Crystal, Functional, Remark, φBn [eV]
orthorhombic Ca2SnO4(010) contacted by cubic VN(100), ML-r2SCAN+rVV10 with HSE06 band edges, this method failed a lab check, 0.85
rhombohedral Al2O3(0001) contacted by tetragonal YSi2(103), ML-r2SCAN+rVV10 with HSE06 band edges, this method failed a lab check, 4.37
"P4/mmm CoPt(001) on Pnma LaGaO3(100), fit 2", ML-r2SCAN+rVV10 with HSE06 band edges, this method failed a lab check, 1.88
rhombohedral Th3N4(0001) contacted by monoclinic TaTe2(20-1), ML-r2SCAN+rVV10 with HSE06 band edges, this method failed a lab check, 1.90
pyrochlore-type La2Zr2O7(110) contacted by rhombohedral Zr3O(11-23), ML-r2SCAN+rVV10 with HSE06 band edges, this method failed a lab check, 1.40
P63/mmc Nb2GaC(0001) on P6/mmm Li3N(10-10), ML-r2SCAN+rVV10 with HSE06 band edges, this method failed a lab check, 0.09
"cubic CdF2(111) contacted by TaN(10-10) (P-6m2), lattice match 3", ML-r2SCAN+rVV10 with HSE06 band edges, this method failed a lab check, 0.64
tetragonal SrO2(001) contacted by 3C-Ag(100), ML-r2SCAN+rVV10 with HSE06 band edges, this method failed a lab check, 2.74
"M-fergusonite PrNbO4(010) contacted by cubic ScSb(100), lattice match 3", ML-r2SCAN+rVV10 with HSE06 band edges, this method failed a lab check; 4f levels left out, 0.65
tetragonal AgIn5Se8(001) contacted by hexagonal TaB2(0001), ML-r2SCAN+rVV10 with HSE06 band edges, this method failed a lab check, 0.66
monoclinic Sb2AsS2(20-1) contacted by bcc Cr(111), ML-r2SCAN+rVV10 with HSE06 band edges, this method failed a lab check, 0.32
cubic Cu3NbS4(110) contacted by orthorhombic perovskite SrNbO3(100), ML-r2SCAN+rVV10 with HSE06 band edges, this method failed a lab check, 0.44